Neural-network predictions for known or invented materials (not first-principles results)

At the ML-r²SCAN level, Gd3Nb4O3 (No. 6) shows an enthalpy of formation of -1.74 eV atom⁻¹.

At the ML-HSE level, Hf3Ti2Zn5N10 (No. 4) shows an enthalpy of formation of -1.01 eV atom⁻¹.